{"formula": "Si2O(BO3)2", "sg": "Pnn2, #34", "case": "boron diffusion via vacancies, ion charge: 1, path: the easiest", "xc": "ML-HSE06 on a learned potential's paths", "E_m [eV]": 1.7}
{"formula": "La4In8C7", "sg": "I4/m, #87", "case": "lanthanum diffusion via vacancies, path: the easiest", "xc": "ML-r2SCAN on a learned potential's paths", "E_m [eV]": 2.3}
{"formula": "CaZnSe2", "sg": "P-4m2", "case": "Se migration by the interstitial mechanism, path: the easiest", "xc": "ML-HSE06 on a learned potential's paths", "E_m [eV]": 0.4}
{"formula": "MnRh6Pt", "sg": "P4/mmm", "case": "Pt migration by the vacancy mechanism, path: the easiest", "xc": "ML-r2SCAN on a learned potential's paths", "E_m [eV]": 2.3}
{"formula": "InAlO3", "sg": "Pnma, #62", "case": "oxygen diffusion via vacancies, ion charge: -2, path: the easiest", "xc": "ML-r2SCAN on a learned potential's paths", "E_m [eV]": 1.0}
{"formula": "Y3Sc5O12", "sg": "Ia-3d, #230", "case": "yttrium hopping between interstitial positions, ion charge: 3, path: the easiest", "xc": "ML-r2SCAN on a learned potential's paths", "E_m [eV]": 1.9}
{"formula": "BaZn4Se5", "sg": "I-4m2", "case": "Zn migration by the vacancy mechanism, charge: 2, path: the easiest", "xc": "ML-r2SCAN on a learned potential's paths", "E_m [eV]": 1.1}
{"formula": "MoNi7", "sg": "P-6m2, #187", "case": "nickel diffusion via vacancies, path: the easiest", "xc": "ML-r2SCAN on a learned potential's paths", "E_m [eV]": 1.0}
{"formula": "BiTi8O7", "sg": "Cmmm", "case": "O migration by the interstitial mechanism, path: the easiest", "xc": "ML-r2SCAN on a learned potential's paths", "E_m [eV]": 1.3}
{"formula": "CdZn7S8", "sg": "F-43m, #216", "case": "zinc diffusion via vacancies, ion charge: 2, path: the easiest", "xc": "ML-HSE06 on a learned potential's paths", "E_m [eV]": 1.3}
{"formula": "Sc3GeS2", "sg": "P-3m1", "case": "S migration by the vacancy mechanism, path: the easiest", "xc": "ML-r2SCAN on a learned potential's paths", "E_m [eV]": 2.8}
{"formula": "Sc14Co10Ni2Pt3", "sg": "Pmmm, #47", "case": "scandium hopping between interstitial positions, path: the easiest", "xc": "ML-r2SCAN on a learned potential's paths", "E_m [eV]": 0.7}
{"formula": "C15H14N2O2", "sg": "P-1, #2", "case": "oxygen diffusion via vacancies, ion charge: -2, path: the easiest", "xc": "ML-r2SCAN on a learned potential's paths", "E_m [eV]": 1.1}
{"formula": "Sc3SiBiO8", "sg": "P-1, #2", "case": "scandium diffusion via vacancies, ion charge: 2, path: the easiest", "xc": "ML-HSE06 on a learned potential's paths", "E_m [eV]": 2.0}
{"formula": "MgGe2Bi2", "sg": "Pm, #6", "case": "bismuth hopping between interstitial positions, path: the easiest", "xc": "ML-r2SCAN on a learned potential's paths", "E_m [eV]": 0.2}
{"formula": "Ni3Ti2O7", "sg": "I4/mmm, #139", "case": "oxygen diffusion via vacancies, ion charge: -2, path: the easiest", "xc": "ML-HSE06 on a learned potential's paths", "E_m [eV]": 0.8}
{"formula": "CaHgTi2O6", "sg": "Pnn2", "case": "Hg migration by the vacancy mechanism, charge: 2, path: the easiest", "xc": "ML-HSE06 on a learned potential's paths", "E_m [eV]": 1.9}
{"formula": "MgTeO3", "sg": "P6322, #182", "case": "oxygen diffusion via vacancies, ion charge: -2, path: the easiest", "xc": "ML-HSE06 on a learned potential's paths", "E_m [eV]": 0.7}
{"formula": "CdCu2In", "sg": "Fm-3m, #225", "case": "copper hopping between interstitial positions, path: the easiest", "xc": "ML-r2SCAN on a learned potential's paths", "E_m [eV]": 0.1}
{"formula": "CrFe3N4", "sg": "P-3c1, #165", "case": "iron diffusion via vacancies, ion charge: 3, path: the easiest", "xc": "ML-r2SCAN on a learned potential's paths", "E_m [eV]": 1.4}
{"formula": "YbMn4Al8", "sg": "I4/mmm, #139", "case": "aluminum diffusion via vacancies, path: the easiest", "xc": "ML-r2SCAN on a learned potential's paths", "E_m [eV]": 0.7}
{"formula": "Ba3SrCa2O6", "sg": "Pmm2", "case": "O migration by the vacancy mechanism, charge: -2, path: the easiest", "xc": "ML-r2SCAN on a learned potential's paths", "E_m [eV]": 0.8}
{"formula": "In8SbP7", "sg": "F-43m, #216", "case": "indium hopping between interstitial positions, path: the easiest", "xc": "ML-r2SCAN+rVV10 on a learned potential's paths", "E_m [eV]": 0.7}
{"formula": "Sr2O2(CBr2)", "sg": "P-3m1, #164", "case": "oxygen diffusion via vacancies, ion charge: -2, path: the easiest", "xc": "ML-r2SCAN on a learned potential's paths", "E_m [eV]": 0.7}